compound	space group	method	predicted electronic band gap [eV]
Ba14Ag14As13N	P3, no. 143	ML-HSEsol	0.7
Na3Tl6Ag3Cl4F8	P4122	ML-DFT-HSE06	3.4
Rb4Mg2OS3	Cm	ML-DFT-HSE06	3.5
Ba16Sn7ZrO32	P2/m	ML-G0W0 with spin-orbit coupling	4.8
K3Rb(TeO3)2	P-3m1	ML-DFT-HSE06	4.7
Rb2TlRh3F12	P-1, no. 2	ML-DFT-HSE06	2.7
double perovskite Sr2YTaO6	-	ML-DD-r2SCANH with spin-orbit coupling	6.6
CuRh2As	Cmcm, no. 63	ML-DFT-HSE06	0.0
Rb3Sr3Ag6BiO26	P-1, no. 2	ML-DFT-HSE06	1.9
Ag8Al7InTe16	I-4	ML-HSEsol	1.8
C4H5ClN2S	Pca21, no. 29	ML-DFT-HSE06	3.8
CaTa2O3(PO4)2	P-1, no. 2	ML-G0W0 with spin-orbit coupling	5.8
Sc6Al4Fe3B3O24	C2/m	ML-DFT-HSE06	3.6
Cs2LiBiF6	Fm-3m, no. 225	ML-DFT-HSE06	6.3
RbK2Sc3O6	P-3m1, no. 164	ML-DFT-HSE06	5.0
Zn4MnS5	P3m1	ML-DFT-HSE06	3.3